Pnma BaCu2Se2(001) on Fm-3m LiCl(100) by ML-r2SCAN+rVV10 => minimum distance across the interface d_min 2.48 Å
RuAs2 in Pnnm by ML-r2SCANh => estimated minimum direct band gap 1.48 eV
SrCaAs2O7 in P1 by ML-HSE06 => birefringence 0.029
ScHSe in P-6m2 by ML-r2SCAN => elastic modulus (E) 190 GPa
RbSrNpICl6 in P1 by ML-r2SCAN+rVV10 => single-crystal elastic constant C44 7.4 GPa
Rb2Li2La6TlAgS12 in P1 by ML-r2SCAN+rVV10 and HSE06 => largest longitudinal piezoelectric stress constant 0.46 C/m2
Sc3Ni4Al2 in P-3m1 by ML-r2SCAN => maximum plasma frequency 3.43 eV
Ir(001) on top of NbB(111) by ML-r2SCAN+rVV10 (remark: this method failed a lab check) => work of adhesion (capped at twice the metal surface energy) 5.6 J m-2